Crystal	Space group	Case	Method	Remark	Result
I4/mmm Gd2BiO2(001) on Fm-3m SrS(100)	-	-	ML-r2SCAN+rVV10 with HSE06 band edges	this method failed a lab check; 4f levels left out	electron injection barrier 0.32 eV
Ge4SiO6	Cc, #9	-	ML-HSE	-	predicted band gap 3.39 eV
TiAl3/CdTe(110) metal-semiconductor junction	-	-	ML-r2SCAN with HSE06 band edges	this method failed a lab check	electron injection barrier 0.04 eV
Mg3Ga9Al2	Immm, #71	-	ML-r²SCAN	-	Drude plasma energy ħΩ_p 6.60 eV
P3121 GeO2(10-11) on R-3m KPrO2(0001), fit 2	-	-	ML-r2SCAN+rVV10	this method failed a lab check	work of interfacial separation 0.66 J m⁻²
Hf–Zr–Al–O glass (20 at.% Hf, 7.6 at.% Zr, 6.9 at.% Al and 65.5 at.% O)	-	-	ML-r2SCAN with HSE06's shift	a learned potential made the glass; this method failed a lab check	predicted optical band gap Eg from the Tauc plot 5.38 eV
Be2GaGe2Sb5	Cmc2_1, #36	B(Ge)	an ML model of the study of a defect (r2SCAN, against HSE06's band edges, with one trapped carrier's self-interaction removed)	further charges may be stable	E_form (mid-gap Fermi level, growth conditions favoring the defect) 0.91 eV
YMg3Ga2	P-62m	(10-10) surface	ML-RPBE	-	Ead of N using RPBE -1.10 eV
cubic MgSe2(110) covered by tetragonal Cu2CdSnTe4(101)	-	-	ML-r2SCAN+rVV10 with HSE06 band edges	-	valence-band edge of the film above that of the substrate 1.06 eV
HgCaF6	R-3, #148	-	ML-r²SCAN	without LO-TO splitting	top zone-centre optical mode 518 cm-1
bilayer SnBi2Se4	-	-	ML-r2SCAN+rVV10	this method failed a lab check	interlayer separation energy 0.297 J m⁻²
Al–Si–O–N glass (34.2 at.% Al, 7.5 at.% Si, 42.6 at.% O and 15.8 at.% N)	-	-	ML-r²SCAN	a learned potential made the glass	static dielectric constant ε0 8.6
cubic YH2(111) on a cubic MgO(100) substrate	-	-	ML-r2SCAN+rVV10	this method failed a lab check	work of interfacial separation 0.60 J m⁻²
Al7TlIn8Cu8Te32	P-31m, #162	-	ML-r2SCAN+rVV10	-	rigidity modulus 13.1 GPa
lithium orthozirconate	Cmcm, #63	-	ML-r²SCAN	-	me* 0.96 m0
RuSb on 6H-SiC(0001)	-	-	ML-r2SCAN with HSE06 band edges	this method failed a lab check	electron injection barrier 0.79 eV
Zn4As6SeS16O2	P-1, #2	(10-1)-oriented surface	ML-r2SCAN+rVV10	-	γ_surf 0.27 J m⁻²
Y2FePtBi2	I-42d, #122	-	ML-r²SCAN	-	me* 0.44 m0
LuHf on amorphous Al2O3	-	-	ML-r²SCAN	a learned potential made the glass; this method failed a lab check	Φm,eff 3.44 eV
hexagonal SrIn2P2(0001) covered by cubic CaS(100)	-	-	ML-r2SCAN+rVV10 with HSE06 band edges	-	valence-band edge of the film above that of the substrate -2.23 eV
IrSi3 on an amorphous HfO2 substrate	-	-	ML-r²SCAN	a learned potential made the glass	work of separation with slabs frozen at the interface geometry 2.16 J m⁻²
Mg17InAl11	Cm	-	ML-r²SCAN	-	predicted band gap 0.00 eV
CrTh4O8	P-4, #81	-	ML-r²SCAN	-	rigidity modulus 63 GPa
GaGeSiSe glass (atomic ratio Ga:Ge:Si:Se = 4:35:12:49)	-	-	ML-r2SCAN with HSE06's shift	a learned potential made the glass; this method failed a lab check	predicted optical band gap Eg from the Tauc plot 1.00 eV
Si–Al–Ta–O glass (14.3 at.% Si, 11.9 at.% Al, 7.8 at.% Ta and 66 at.% O)	-	-	ML-r2SCAN+rVV10	a learned potential made the glass	mass density 3.85 g/cc
HgZn7Te8	F-43m	-	ML-r²SCAN	-	κL (avg., isotopically pure, 300 K, r2SCAN-BTE) 4.8 W/(m K)
MgGd3Te6	P-31m, #162	-	ML-r²SCAN	-	predicted band gap 0.00 eV
VNi3Pt3	P6_3/m, #176	-	ML-r²SCAN	-	bulk modulus 236 GPa
strontium zirconium trioxide	Pm-3m, #221	(210)-oriented surface	ML-r²SCAN	-	γ_surf 1.33 J m⁻²
TiMoOs2	Fm-3m, #225	(211)-oriented surface	ML-r2SCAN+rVV10	-	γ_surf 2.91 J m⁻²
La3Sc5	Pmm2, #25	-	ML-r²SCAN	-	bulk modulus 38.6 GPa
AgSi2As3	Cc	-	ML-r2SCAN+rVV10	without LO-TO splitting	top zone-centre optical mode 430 cm-1